Machine-learning estimates, not calculations

Crystal, Method, Remark, Work of separation [J m⁻²]
tetragonal Ta5Si3(101)/orthorhombic BiTaO4(010), ML-predicted r2SCAN+rVV10, this method failed a lab check: work of separation, 2.65
β-ZrMo2O8(001)/orthorhombic BaB2Se6(001), ML-predicted r2SCAN+rVV10, -, 0.4
cubic BeS(100)/orthorhombic SrSi6N8(100), ML-predicted r2SCAN+rVV10, -, 2.76
Ga(010) deposited on CaSnO3(001) (orthorhombic perovskite type), ML-predicted r2SCAN+rVV10, this method failed a lab check: a work of adhesion's change between two substrates, 1.52
hexagonal Zr5Si3(0001)/tetragonal Na2HgO2(110), ML-predicted r2SCAN+rVV10, this method failed a lab check: work of separation, 3.16
cubic Co3O4(100)/cubic BaSnO3(100), ML-predicted r2SCAN+rVV10, -, 2.3
3C-Ag(110)/face-centered cubic Au(111), ML-predicted r2SCAN+rVV10, -, 2.14
cubic C(111)/monoclinic PbTi3O7(001), ML-predicted r2SCAN+rVV10, -, 2.19